1. CaCu2S2(0001) slab (P-3m1), from the bulk band edges: ML-r2SCAN ionization potential (IP) 4.7 eV
2. ScBePt(11-24) slab (P63/mmc): ML-r2SCAN work function φ 3.8 eV
3. KInGe2O6 (C2/c): ML-r2SCAN electron effective mass m* 0.4 m0
4. Hf0.67Al0.24Sc0.09O1.835 glass: ML-r²SCAN+rVV10 (remark: a learned potential made the glass) mass per unit volume 7.9 g cm⁻³
5. In3GaP4 (P-43m): ML-r²SCAN and r²SCAN+rVV10 static relative permittivity 12
6. amorphous Si75Mg25 oxide: ML-r2SCAN (remark: a learned potential made the glass) predicted Eg (with band tails) 4.5 eV
7. Cd(0001)–YPO4(100) (zircon type) interface: ML-r²SCAN+rVV10 with HSE06 band edges electron injection barrier 3.2 eV
8. Nd2ZnP4(113) slab (P-4m2): ML-r²SCAN+rVV10 work function φ 4.1 eV
9. In0.1875Al0.125Ga0.6875As/Al0.5Ga0.5As0.75Sb0.25 heterojunction grown on GaP(001): ML-HSE06+SOC (remark: this method failed a lab check) ΔEc (Al0.5Ga0.5As0.75Sb0.25 relative to In0.1875Al0.125Ga0.6875As) -0.1 eV
10. Fe2RhSe4 (C2/m): ML-r²SCAN+rVV10 intraband plasma frequency 1.7 eV
11. Zn0.83Ti0.17OxNy glass (N/(N+O) = 0.48): ML-r²SCAN+rVV10 (remark: a learned potential made the glass) mass per unit volume 5.2 g cm⁻³
12. amorphous Al42Si36Nb22 oxide: ML-r²SCAN with HSE06's shift (remark: a learned potential made the glass; this method failed a lab check) predicted Tauc gap energy ET 4.6 eV
13. Sr2ZnP2 (Cmc21): ML-r²SCAN and r²SCAN+rVV10 static relative permittivity 16
14. Mn2TaSi2(11-20) slab (P-3m1): ML-RPBE RPBE adsorption energy of CO -1.5 eV
15. Si0.6Y0.27La0.13OxNy glass (N/(N+O) = 0.09): an ML model of a learned potential density (d) 3.8 g cm⁻³
16. RbSr2TiO4F(101) slab (I4/mcm): ML-r2SCAN ionization potential (IP) 5.1 eV